Surrogate-model predictions (not first-principles results).

Calculations on Si migration by the vacancy mechanism in Sr2TiSiO6 (space group Fm-3m) (charge: 2, path: the easiest) with ML-HSE06 on a learned potential's paths yield an Em of 3.4 eV.

With ML-r2SCAN meta-GGA, we obtain for BaCl₂Ho₂O₁₄V₂ (100) (space group P2₁/c, no. 14) an E_surf of 0.4 J/m2.